Estimates, from a fitted model

For each compound: ML-estimated energy gap [electron volts]; ML-estimated coefficient of thermal conductivity [W/(cm K)]
Cl0.1474Br0.5226S2, 2.41 0.0124
Ba5Si2SO12, 5.13 0.0147
Ga3PO3, 2.73 0.053
Ga2Sr3P4 (No. 58), 1.59 0.0217
K0.4Na0.6LuS2, 3.92 0.0321
InLiCl4O12, 6.25 0.0139
FeTe1.98Se0.02, 0.35 0.0308
TeSn2Br, 0.78 0.0154